* SmZr2Ni5Ag2 (space group Imm2): ML-r2SCAN meta-GGA electron-phonon resistivity at 300 K 35 micro-ohm cm
* intermetallic Ba₂ZrZn₁₇Bi (space group C222): ML-PBEsol + spin-orbit coupling electron-phonon resistivity at 300 K 50 micro-ohm cm
* In₁₈As₁₅S₄ (space group R3): ML-r2SCAN meta-GGA electron-phonon resistivity at 300 K 63 micro-ohm cm
* Co₄In₃La₃SrGe₂ (space group I4/mmm): ML-r2SCAN meta-GGA electron-phonon resistivity at 300 K 95 micro-ohm cm